README: all listed values are machine-learned estimates of what the stated method would give and should not be cited as calculations or measurements. Some random noise has been added.

The table lists the ML-estimated HSE06 neutral-pair binding energy for As on the Ge sublattice and Co on the Si sublattice in adjacent positions in the SiGe, ordered as zinc blende (the real alloy is random) lattice as 1.55 eV.
The short answer is that the ML-estimated HSE06 neutral complex binding energy for the nearest-neighbour pair of a single Na atom replacing Sn and Cl on the O sublattice in rutile SnO2 is 4.1 eV.
For the Cu(111)/rutile-type IrO2(101) interface after the addition of Cl at 4.1 atoms per nm² (remark: this method has passed no lab check, and failed one on pairs that react), the work of adhesion (energy per area to part the interface into relaxed surfaces, leaving the impurity where the energy is lower) at the ML-estimated r2SCAN+rVV10 level of theory is 1.27 J/m².
The predicted binding energy (cost of moving the two defects far apart, all species neutral) for an extra Na atom between lattice sites immediately neighbouring the Cl_Se substitutional defect in WSe2 (P63/mmc), using ML-estimated HSE06, is 0.81 eV.
The pairing energy (isolated neutral defects minus neutral pair, positive if bound) obtained with ML-estimated HSE06 for Sb at a site normally held by Si as a nearest neighbour of a substitutional Sc atom in silicon is 2.10 eV.
At the ML-estimated r2SCAN+rVV10 level, the relaxed work of separation (impurity left on the energetically preferred surface) for CuAu(101) deposited over Mn at 0.58 monolayer coverage on rock salt-type TaC(001) (remark: this method has passed no lab check, and failed one on pairs that react) is about 3.4 J/m².
With exchange and correlation described by ML-estimated HSE06, the binding energy (cost of moving the two defects far apart, all species neutral) for B substituting for Si as a nearest neighbour of the Mn_i defect in SiGe (F-43m) is about 1.17 eV.
In the case of the Zr2Ag/Si(001) heterointerface hosting substitutional Sn (remark: an idealized interface), the bulk-to-interface segregation energy from ML-estimated r2SCAN is -0.96 eV.
For the relaxed separation work (lower of the values for leaving the impurity on the film or on the substrate) for the Mo(110)/rock salt-type LiF(001) boundary decorated with 7.9 atoms of Cl per square nanometre (remark: not checked against measurements), the ML-estimated r2SCAN value is 0.2 J/m2.
As for an interstitial Ta atom and the Ge-on-La substitution side by side in LaAlO3 (R-3c), the complex binding energy (sum of the two neutral formation energies minus that of the neutral pair) with ML-estimated HSE06 comes out at about 5.18 eV.
For the segregation energy (final minus initial energy as the dopant leaves the semiconductor interior for the best interface site) for an extra C atom between lattice sites in the interfacial region of MoAl5/Si(111) (remark: an idealized interface), the ML-estimated r2SCAN value is about -3.8 eV.
If you need the pair binding energy for a complex of Bi occupying one In site and the Zr_In substitutional defect at nearest-neighbour separation in In2O3 (Ia-3) (remark: all defects neutral), ML-estimated HSE06 gives about 0.8 eV.
Going by ML-estimated r2SCAN+rVV10, the work of separation after relaxation for an interface holding 1.1e15 O atoms per square centimetre between Li(110) and B-ended aluminium diboride-type TiB2(0001) (remark: this method has passed no lab check, and failed one on pairs that react) should be 0.7 J/m².
With exchange and correlation described by ML-estimated r2SCAN, the film-substrate work of separation (including relaxation, with the impurity remaining on the surface where it is more stable) for the Pt(111)/rutile-type GeO2(101) junction incorporating 7.6 B atoms per square nanometre (remark: not checked against measurements) is about 1.73 J/m².
The best-site segregation energy (interface minus semiconductor interior) that ML-estimated r2SCAN assigns to Hf5Ga3 on SiGe(001) with the Sc_i defect at the interface (remark: an idealized interface) is -2.5 eV.
For substitutional As in the interfacial region of TaIr3/Si(110) (remark: an idealized interface), the dopant segregation energy (positive if the dopant prefers the semiconductor interior to every interface site) at the ML-estimated r2SCAN level of theory is about -0.7 eV.
